{"formula": "GaTaO4", "sg": "I4_1md", "xc": "ML-HSE06", "clamped-ion dielectric permittivity ε(∞)": 4.38}
{"formula": "Se46Ge34Na20 glass", "xc": "ML-r2SCAN+rVV10", "remark": "a learned potential made the glass", "density (d) [g/cc]": 4.40}
{"formula": "CdSn2O5", "sg": "Cmcm", "case": "(130) surface", "xc": "ML-r²SCAN", "IP [eV]": 6.39}
{"formula": "NbWRh6", "sg": "P-6m2", "xc": "ML-r²SCAN", "modulus of rigidity [GPa]": 148}
{"formula": "LuPt3", "sg": "Pm-3m", "xc": "ML-r²SCAN", "modulus of rigidity [GPa]": 88}
{"formula": "Na(110) on Li-ended LiAlO2(101) (γ-LiAlO2 structure)", "xc": "ML-r2SCAN+rVV10", "remark": "this method failed a lab check", "interface separation energy [J/m^2]": 0.44}
{"formula": "ZrTiB4", "sg": "P6/mmm", "xc": "ML-r2SCAN, from the Fermi surface", "⟨ħω_p⟩ [eV]": 4.23}
{"formula": "amorphous SiO2/HfO2 with a mixed-oxide dipole layer (50% Li, 50% Ca)", "xc": "ML-r²SCAN", "remark": "a learned potential made the glass; this method failed a lab check; the HfO2 is largely crystalline", "threshold voltage shift [V]": -0.866}